Machine-learning estimates, not calculations

R-3c PrAlO3(11-20) on P31c Ge3N4(10-10) by ML-predicted r2SCAN+rVV10 -> W$_{sep}$ 2.09 J/m^2
D03 triiron aluminide (100) on top of tetragonal InGaP$_{2}$(001) [zincblende (100)] by ML-predicted r2SCAN+rVV10 (remark: this method failed a lab check: work of separation) -> W$_{sep}$ 3.06 J/m^2
antifluorite lithium oxide (111) on top of tetragonal calcium peroxide (001) by ML-predicted r2SCAN+rVV10 -> W$_{sep}$ 0.44 J/m^2
gallium(010)/thorium dioxide (111) by ML-predicted r2SCAN+rVV10 (remark: this method failed a lab check: a work of adhesion's change between two substrates) -> W$_{sep}$ 0.76 J/m^2
Pmmn Cu3Al(001) on Fd-3m LiZn(111) by ML-predicted r2SCAN+rVV10 -> W$_{sep}$ 1.84 J/m^2
P21/c XeF3(11-1) on Fm-3m PbS(100) by ML-predicted r2SCAN+rVV10 -> W$_{sep}$ 1.17 J/m^2
hexagonal cobalt(10-11) on top of cubic cadmium selenide (110) by ML-predicted r2SCAN+rVV10 (remark: this method failed a lab check: work of separation) -> W$_{sep}$ 1.53 J/m^2
orthorhombic nickel monosilicide (011) on top of α-ThSiO$_{4}$(110) by ML-predicted r2SCAN+rVV10 (remark: this method failed a lab check: work of separation) -> W$_{sep}$ 1.4 J/m^2
hexagonal Ti$_{2}$InN(0001) on top of fcc palladium(110) by ML-predicted r2SCAN+rVV10 -> W$_{sep}$ 5.31 J/m^2
tetragonal TiAlN$_{2}$(001) [rock salt (100)] on top of B2 HoRh(100) by ML-predicted r2SCAN+rVV10 -> W$_{sep}$ 3.28 J/m^2
Pm-3n Nb3Au(110) on I41/a BaMoO4(112) by ML-predicted r2SCAN+rVV10 (remark: this method failed a lab check: work of separation) -> W$_{sep}$ 2.05 J/m^2
Fd-3m ScNi2(111) on F-43m ZnTe(111)B by ML-predicted r2SCAN+rVV10 (remark: this method failed a lab check: work of separation) -> W$_{sep}$ 2.04 J/m^2